Output of a DFT surrogate for real and hypothetical materials (not first-principles results):

When monolayer GaS in contact with VN(100) is calculated with ML-r2SCAN+rVV10 with HSE06 band edges (remark: this method failed a lab check), the electron barrier is 0.40 eV.